Surrogate-model predictions

When B on Ge's site next to Sc on Si's site in zinc-blende SiGe (space group F-43m) (an ordered alloy) is calculated with ML-DFT-HSE06, the binding energy E_b (> 0 is attractive) for Fermi level in the middle of the gap is -0.04 eV.
We ran ML-DFT-HSE06 on Hf-site Y adjacent to Hf-site Fe in ferroelectric orthorhombic HfO2 and found that its binding energy E_b (> 0 is attractive) for Fe(Hf)^2- + Y(Hf)^- → (Fe(Hf)-Y(Hf))^3- is -0.23 eV.
We ran ML-estimated DFT-HSE06 on Zr-site Y adjacent to Hf-site Re in ordered Hf0.5Zr0.5O2 (space group Pc, #7) (an ordered alloy) and found that its binding energy E_b (> 0 is attractive) for Re(Hf)^3- + Y(Zr)^- → (Re(Hf)-Y(Zr))^4- is -0.26 eV.
When Cu on Ca's site next to interstitial Li in CaF2 (space group Fm-3m) is calculated with ML-predicted DFT-HSE06, the binding energy E_b (> 0 is attractive) for Cu(Ca)^0 + Li(i)^+ → (Cu(Ca)-Li(i))^+ is 0.63 eV.
When a vacancy on the Ga sublattice adjacent to Zn-site Ca in InGaZnO4 (space group P2/m, #10) (an ordered alloy) is calculated with ML-DFT-HSE06, the binding energy E_b (> 0 is attractive) for Fermi level at the valence band maximum is 1.33 eV.
We ran ML-estimated DFT-HSE06 on O at an interstitial site adjacent to Al-site Sn in AlN and found that its binding energy E_b (> 0 is attractive) for Fermi level in the middle of the gap is 0.79 eV.
We ran ML-predicted DFT-HSE06 on Si-site O adjacent to C-site In in 3C-SiC (space group F-43m, #216) and found that its binding energy E_b (> 0 is attractive) for In(C)^0 + O(Si)^0 → (In(C)-O(Si))^0 is 3.33 eV.
We ran estimated DFT-HSE06 on interstitial O adjacent to Si-site B in α-quartz SiO2 (space group P3_221, #154) and found that its binding energy E_b (> 0 is attractive) for B(Si)^- + O(i)^0 → (B(Si)-O(i))^- is 0.64 eV.
We ran ML-predicted DFT-HSE06 on In-site K adjacent to In-site Cu in InP and found that its binding energy E_b (> 0 is attractive) for neutral defects is 1.05 eV.
We ran ML-predicted DFT-HSE06 on Ag on In's site next to Sn on In's site in bixbyite In2O3 (space group Ia-3) and found that its binding energy E_b (> 0 is attractive) for Ag(In)^- + Sn(In)^+ → (Ag(In)-Sn(In))^0 is 0.54 eV.
When Ni at an interstitial site adjacent to Zr-site La in zircon (ZrSiO4) is calculated with ML-estimated DFT-HSE06, the binding energy E_b (> 0 is attractive) for La(Zr)^- + Ni(i)^- → (La(Zr)-Ni(i))^2- is -0.02 eV.
We ran ML-estimated DFT-HSE06 on O on P's site next to interstitial Li in zinc-blende GaP (space group F-43m) and found that its binding energy E_b (> 0 is attractive) for O(P)^- + Li(i)^+ → (O(P)-Li(i))^0 is 1.03 eV.
We ran ML-estimated DFT-HSE06 on a Zr-on-O antisite adjacent to Zr-site B in monoclinic ZrO2 (space group P2_1/c, #14) and found that its binding energy E_b (> 0 is attractive) for neutral defects is 5.85 eV.
When N at an interstitial site adjacent to Sn-site Zr in rutile SnO2 is calculated with estimated DFT-HSE06, the binding energy E_b (> 0 is attractive) for Fermi level in the middle of the gap is 0.52 eV.
We ran ML-predicted DFT-HSE06 on interstitial O adjacent to Mn at an interstitial site in monoclinic Ga2O3 and found that its binding energy E_b (> 0 is attractive) for Mn(i)^2+ + O(i)^+ → (Mn(i)-O(i))^3+ is 0.24 eV.
We ran ML-DFT-HSE06 on interstitial Si adjacent to Hf-site Ga in zircon-type HfSiO4 and found that its binding energy E_b (> 0 is attractive) for Ga(Hf)^- + Si(i)^4+ → (Ga(Hf)-Si(i))^3+ is 3.32 eV.
When interstitial Cl next to interstitial F in diamond cubic Si (space group Fd-3m) is calculated with estimated DFT-HSE06, the binding energy E_b (> 0 is attractive) for neutral defects is 1.94 eV.
We ran surrogate DFT-HSE06 on Ni at an interstitial site adjacent to Mg-site Ca in MgO and found that its binding energy E_b (> 0 is attractive) for Ca(Mg)^0 + Ni(i)^3+ → (Ca(Mg)-Ni(i))^3+ is 0.01 eV.
We ran ML-estimated DFT-HSE06 on a single vacancy adjacent to a substitutional Zn impurity in Ge and found that its binding energy E_b (> 0 is attractive) for neutral defects is 1.34 eV.
When Ni at an interstitial site adjacent to Se-site Cl in ZnSe is calculated with estimated DFT-HSE06, the binding energy E_b (> 0 is attractive) for Cl(Se)^+ + Ni(i)^0 → (Cl(Se)-Ni(i))^+ is 0.17 eV.
When K at an interstitial site adjacent to W-site Ge in tungstenite (WS2) (space group P6_3/mmc, #194) is calculated with ML-predicted DFT-HSE06, the binding energy E_b (> 0 is attractive) for Ge(W)^2- + K(i)^+ → (Ge(W)-K(i))^- is 1.13 eV.
When Si-site Y adjacent to Si-site Sn in β-Si3N4 is calculated with ML-DFT-HSE06, the binding energy E_b (> 0 is attractive) for Fermi level at the conduction band minimum is -2.77 eV.
When Ti on Ga's site next to Zn on Ga's site in wurtzite GaN (space group P63mc) is calculated with surrogate DFT-HSE06, the binding energy E_b (> 0 is attractive) for Ti(Ga)^+ + Zn(Ga)^- → (Ti(Ga)-Zn(Ga))^0 is 0.62 eV.
When La-site Y adjacent to Al-site Si in rhombohedral perovskite LaAlO3 is calculated with ML-predicted DFT-HSE06, the binding energy E_b (> 0 is attractive) for Si(Al)^+ + Y(La)^0 → (Si(Al)-Y(La))^+ is 0.02 eV.